hexagonal Re(10-10) deposited on trigonal CaCd2P2(0001) by ML-r2SCAN+rVV10 with HSE06 band edges (remark: this method failed a lab check) => Schottky barrier height for electrons 0.57 eV
ZrO(CO3) (zirconyl carbonate) in Pbcm by ML-r2SCAN+rVV10, averaged at 300 K => direction-averaged hole mass 2.33 m_0
Ni9Mn2 in C2/m by ML-r²SCAN => bulk modulus K 194 GPa
La2MnAlO6 in P21/c, (010)-oriented surface, from the bulk band edges by ML-r2SCAN+U => ionization potential (IP) 4.98 eV